amorphous Sn73Mg22As5 oxide was studied in ML-r2SCAN+rVV10 (remark: a learned potential made the glass), where its density equals 6.0 g/cm³.

Within ML-r2SCAN+rVV10, LaY2ScBi4 (P2/m) is found to have a predicted band gap of 0.0 eV.